Learned estimates of DFT results for materials that may not exist (not first-principles results)

Calculations on CaMgS2 (space group R-3m) with ML-HSE06+D3 yield a predicted E$_g$^dir of 4.5 eV.
Calculations on Be$_3$Co$_2$RhSi$_2$ (space group P4/mmm) with ML-DFT-r2SCAN yield a net magnetic moment μ of 0.00 μB per atom.
Calculations on Co$_3$W$_2$B$_2$ (space group Cmmm) with ML-DFT-r2SCAN yield a ħω_p (max) of 4.4 eV.
With ML-DFT-r2SCAN, we obtain for PtRuMn$_3$Mg$_3$Y$_8$ (space group P4/mmm) a spin polarization at the Fermi level of -11 %.